## B0.13P0.25C0.51N0.11 glass (2.681 g/cc)
ML-r²SCAN+rVV10 results
remark: a learned potential made the glass
energy of formation from the elements: 0.14 eV per atom

## Si0.8125Ge0.1875/Si0.78125Ge0.09375Sn0.125 on Si0.375Ge0.625(001)
ML-HSE06 with spin–orbit coupling results
remark: this method failed a lab check
barrier height for holes going from the first layer to the second layer: -0.15 eV